Learned estimates of DFT results for known or invented materials (not simulated directly)

[ML-r²SCAN] rhombohedral AgMgPtSr (#160): ε2 at 633 nm = 9.8
[ML-r²SCAN] orthorhombic Ca15Si13Tb (#46): ε2 at 633 nm = 12.6
[ML-r²SCAN] Ta2Sn3PtRh10 (P31m): ε2 at 633 nm = 32.6
[ML-r²SCAN] tetragonal Cu3Ge4NSc2 (#115): ε2 at 633 nm = 23.6
[ML-r²SCAN] orthorhombic CoTi3 (#59): ε2 at 633 nm = 26.8
[ML-r²SCAN] monoclinic PdSe2Te (#13): ε2 at 633 nm = 17.5
[ML-r²SCAN] K3Ca3Zn4In6 (Cmcm): ε2 at 633 nm = 20.0
[ML-r²SCAN] Sr2Pt2Al (Cmmm): ε2 at 633 nm = 10.7
[ML-r²SCAN] orthorhombic Co5Fe2Ti (#55): ε2 at 633 nm = 27.1
[ML-r²SCAN] tetragonal Cd4InIr5 (#123): ε2 at 633 nm = 14.7
[ML-r²SCAN] monoclinic Pt12SiTi3 (#12): ε2 at 633 nm = 37.0
[ML-r2SCAN+rVV10] monoclinic S4ScSr2Y (#10): ε2 at 633 nm = 1.6
[ML-r²SCAN] hexagonal C2Ce3Cr3Sb9Ti12 (#194): ε2 at 633 nm = 19.1
[ML-r²SCAN] orthorhombic Co6ScZn6 (#71): ε2 at 633 nm = 21.9
[ML-r²SCAN] rhombohedral Ag2Ca4Ni6ThZn3 (#166): ε2 at 633 nm = 17.3
[ML-r2SCAN+rVV10] monoclinic Bi4S6Sc9Si2Y3 (#12): ε2 at 633 nm = 11.8
[ML-r²SCAN] Ba3GaGe3 (Imm2): ε2 at 633 nm = 10.8
[ML-r²SCAN] tetragonal Al12Sb3Sc (#123): ε2 at 633 nm = 33.2
[ML-r²SCAN] tetragonal CuIn2Pd9 (#123): ε2 at 633 nm = 19.0
[ML-r²SCAN] hexagonal Ag6As2Rh (#189): ε2 at 633 nm = 17.5
[ML-r²SCAN] Hf2N (P-3m1): ε2 at 633 nm = 13.8
[ML-r²SCAN] PrYAuIn (F-43m): ε2 at 633 nm = 17.5
[ML-r²SCAN] Sr3Al2Fe2Sn4W (C2/m): ε2 at 633 nm = 17.9
[ML-r²SCAN] monoclinic CoIrLa8Pd2 (#10): ε2 at 633 nm = 16.6